Surrogate-model predictions

Task: estimate the ML-predicted r2SCAN+rVV10 result for a film of Cd (0001) on TiSi (001) (remark: this method has passed no lab check, and failed one on pairs that react).
Answer: work of separation 1.58 J/m^2

Q: What does ML-predicted r2SCAN+rVV10 give for hexagonal InN (11-20) covered by rhombohedral MoS2 (0001)?
A: The work of separation is 0.46 J/m^2.

Task: estimate the ML-predicted r2SCAN+rVV10 result for orthorhombic CaH2 (100) covered by rhombohedral RbLaO2 (0001).
Answer: work of separation 0.26 J/m^2

Task: estimate the ML-predicted r2SCAN+rVV10 result for Cmcm CaTi2O4(010) on Pm-3m LaPb3(111).
Answer: work of separation 1.44 J/m^2

Q: What does ML-predicted r2SCAN+rVV10 give for monoclinic AlWO4 (20-1) covered by orthorhombic V3B4 (001) (remark: this method failed a lab check: work of separation)?
A: The work of separation is 2.12 J/m^2.

Q: What does ML-predicted r2SCAN+rVV10 give for Im-3m Nb(100) on I4/mmm TiAl3(112)?
A: The work of separation is 3.35 J/m^2.

Q: What does ML-predicted r2SCAN+rVV10 give for hexagonal Pd2Si (11-21) covered by orthorhombic IrGe (001)?
A: The work of separation is 2.77 J/m^2.

Task: estimate the ML-predicted r2SCAN+rVV10 result for R-3 Mo3Te4(10-11) on Pm-3m TbHg(110).
Answer: work of separation 1.68 J/m^2

Q: What does ML-predicted r2SCAN+rVV10 give for Pm-3m BaMoO3(100) on Fm-3m Al(110)?
A: The work of separation is 1.88 J/m^2.

Q: What does ML-predicted r2SCAN+rVV10 give for tetragonal Sn (100) covered by α-Ti3AlC2 (0001)?
A: The work of separation is 3.24 J/m^2.

Q: What does ML-predicted r2SCAN+rVV10 give for a film of TiN (001) on CaCO3 (10−14) (remark: this method failed a lab check: a work of adhesion's change between two substrates)?
A: The work of separation is 0.77 J/m^2.

Task: estimate the ML-predicted r2SCAN+rVV10 result for Pm-3n Mo3Ge(100) on P2/c InNbO4(11-1) (remark: this method failed a lab check: work of separation).
Answer: work of separation 1.95 J/m^2

Task: estimate the ML-predicted r2SCAN+rVV10 result for a film of Ni (111) on AlF3 (10−10) (remark: this method failed a lab check: a work of adhesion's change between two substrates).
Answer: work of separation 0.75 J/m^2

Q: What does ML-predicted r2SCAN+rVV10 give for rhombohedral Y2C (0001) covered by rhombohedral Ni3Se2 (10-11)?
A: The work of separation is 2.71 J/m^2.

Task: estimate the ML-predicted r2SCAN+rVV10 result for P21/c TaON(111) on Pnnm InS(100).
Answer: work of separation 0.45 J/m^2

Q: What does ML-predicted r2SCAN+rVV10 give for tetragonal BiOCl (001) covered by hexagonal PdTe (10-10) (remark: this method failed a lab check: work of separation)?
A: The work of separation is 0.2 J/m^2.